Machine-learning estimates, not calculations

[estimated DFT-HSE06] β-silicon carbide, zinc-chlorine pair (Zn_Si–Cl_C): Eb for EF at the VBM (energy cost of separating the pair) = 2.28 eV